Machine-learning estimates, not calculations

Task: estimate the ML-estimated r2SCAN result for the Cl_O–V_O complex, q = +3 in BeO (P63mc) (wurtzite).
Answer: energy barrier for diffusion (excluding formation) 2.8 eV

Task: estimate the ML-predicted r2SCAN result for interstitial Mn atoms carrying total charge +1 in SnO2 (P42/mnm) (rutile).
Answer: activation energy for migration 0.47 eV

Q: What does surrogate r2SCAN give for W migration by the interstitial mechanism in Si (Fd-3m) (diamond-cubic, charge 0)?
A: The migration barrier is 1.91 eV.

Task: estimate the surrogate r2SCAN result for K substituting Co and migrating via a Co vacancy in Co (P63/mmc) (hcp).
Answer: migration barrier 1.48 eV

Task: estimate the surrogate HSE06 result for Cr on interstitial sites carrying total charge +2 in β-Ga2O3.
Answer: energy barrier for diffusion (excluding formation) 0.71 eV

Task: estimate the ML-predicted r2SCAN result for Si migration by the interstitial mechanism in CaF2 (Fm-3m) (fluorite-type, charge +2).
Answer: migration barrier 1.46 eV

Task: estimate the ML-r2SCAN result for interstitial Na in the +1 charge state in tetragonal ZrO2.
Answer: hopping barrier for long-range diffusion 2.11 eV

Q: What does ML-r2SCAN give for mobile interstitial Al carrying total charge +3 in ZnS (zinc-blende)?
A: The migration energy is 1.58 eV.

Q: What does estimated HSE06 give for Ni on interstitial sites in the 0 charge state in rhombohedral LaAlO3?
A: The migration enthalpy is 1.18 eV.

Task: estimate the estimated r2SCAN result for interstitial Sr [+2] in θ-Al2O3.
Answer: migration enthalpy 1.1 eV

Task: estimate the surrogate HSE06 result for migration of the vanadium interstitial in monoclinic HfO2 (1+ charge state).
Answer: migration barrier 2.75 eV

Task: estimate the ML-predicted r2SCAN result for the La_Pt-V_Pt pair in fcc Pt.
Answer: kinetic barrier to long-range diffusion 2.06 eV

Task: estimate the surrogate HSE06 result for Ga atom at an interstitial site with charge +1 in TiO2 (rutile).
Answer: activation energy for migration 0.87 eV

Task: estimate the ML-estimated r2SCAN result for substitutional Cl on the O sublattice diffusing with a O vacancy, q = +3 in Y2O3 (bixbyite).
Answer: rate-limiting migration barrier 1.78 eV

Q: What does surrogate r2SCAN give for Cr_i^+1 in zinc-blende ZnSe?
A: The kinetic barrier to long-range diffusion is 0.49 eV.

Q: What does surrogate HSE06 give for interstitial Al diffusion in MgO (Fm-3m) (rock-salt, charge -1)?
A: The hopping barrier for long-range diffusion is 1.23 eV.

Q: What does ML-predicted HSE06 give for vacancy-mediated hafnium diffusion in BAs (F-43m) (zinc-blende, on B's site, paired with a vacancy of B, charge -2)?
A: The diffusion barrier is 3.81 eV.

Task: estimate the surrogate r2SCAN result for Se in interstitial configuration in charge state +2 in LiTaO3 (R3c) (rhombohedral).
Answer: diffusion barrier 1.31 eV

Q: What does surrogate r2SCAN give for vacancy-assisted B on Al sites (with V_Al) in fcc Al?
A: The diffusion barrier is 1.26 eV.

Task: estimate the surrogate r2SCAN result for diffusing Al interstitials, q = -1 in C (diamond-cubic).
Answer: rate-limiting migration barrier 3.22 eV

Task: estimate the surrogate r2SCAN result for interstitial Ag atoms [+2] in GaN (P63mc) (wurtzite).
Answer: migration barrier 0.84 eV

Q: What does ML-predicted r2SCAN give for interstitial Hf diffusion in SiO2 (P3221) (α-quartz, charge +1)?
A: The energy barrier for diffusion (excluding formation) is 1.14 eV.

Task: estimate the estimated r2SCAN result for O on Si moving with a neighbouring V_Si [+2] in SiC (3C).
Answer: energy barrier for diffusion (excluding formation) 7.39 eV

Task: estimate the ML-r2SCAN result for As migration by the interstitial mechanism in Si2N2O (Cmc21) (orthorhombic, charge +3).
Answer: migration barrier 0.94 eV